Surrogate-model predictions for known or invented materials (not simulated directly):

crystal & space group & theory & HSE06 electronic dielectric constant \\
\hline
monoclinic Hf1 O8 Sn3 & P2/c & ML-HSE06, on the structure from r²SCAN & 3.95 \\